These calculated values have been blurred a little, so none is exact

crystal  symmetry  case  method  remark  binding energy (positive if they attract) (S_O(+4) + Li_i(+1) → S_O–Li_i(+5)) [eV]
monoclinic HfO2  P21/c  S on O's site next to interstitial Li  approximate DFT-HSE06  S_O–Li_i(+5) may not be converged; a level of S_O–Li_i may be missing  -0.52